{"compound": "C32H28N2S4", "space_group": "P-1", "method": "ML-r²SCAN", "static dielectric constant": 4.35}
{"compound": "Al3GaLi4O8", "space_group": "C2/m", "method": "ML-r²SCAN", "remark": "without LO-TO splitting", "top zone-centre optical mode [cm⁻¹]": 729}